Rough figures, taken from calculations and perturbed at random

Calculations on B on the Si site next to substitutional B on the Si sublattice in β-SiC with approximate HSE06 yield a charge-neutral pair binding energy of 1.06 eV.